AgMo6O8 [Amm2] was studied in ML-r2SCAN meta-GGA, where its second-order elastic constant C$_{44}$ equals 49.2 GPa. Within ML-r2SCAN meta-GGA, CaGd5Si3B5 [P4/mmm] is found to have a second-order elastic constant C$_{44}$ of 55.6 GPa. Within ML-r2SCAN meta-GGA, Mg$_{2}$Fe$_{3}$Nb [R$\bar{3}$m, No. 166] is found to have a second-order elastic constant C$_{44}$ of 56.5 GPa. MgNiSi2O6 [R3] was studied in ML-r2SCAN+U, where its second-order elastic constant C$_{44}$ equals 112.8 GPa. Al$_{2}$W$_{2}$Zn$_{3}$ [C2/m, No. 12] was studied in ML-r2SCAN meta-GGA, where its second-order elastic constant C$_{44}$ equals 105.3 GPa. Within ML-r2SCAN+U, FeSc$_{6}$O$_{12}$ [R$\bar{3}$, No. 148] is found to have a second-order elastic constant C$_{44}$ of 71.5 GPa. Zn$_{2}$GaCuAu$_{2}$ [P4/mmm, No. 123] was studied in ML-r2SCAN meta-GGA, where its second-order elastic constant C$_{44}$ equals 32.0 GPa. HfTh$_{3}$O$_{8}$ [I$\bar{4}$2m, No. 121] was studied in ML-r2SCAN meta-GGA, where its second-order elastic constant C$_{44}$ equals 46.2 GPa.